Compound  Symmetry  System  Method  Upper cut-off frequency enclosing 50% of the integrated spectral thermal conductivity κ(ω) [1/cm]
Ca2WO5  C2/c  at 300 K  ML-r²SCAN  60.4
Al<sub>2</sub>TiO<sub>4</sub>F<sub>2</sub>  Pnma  at 300 K  ML-r²SCAN  99
Mg<sub>2</sub>ZnGeAs<sub>2</sub>P<sub>2</sub>  P-1  at 300 K  ML-r²SCAN  45.4
ThNp3O8  Pm-3m  at 300 K  ML-r²SCAN  67.4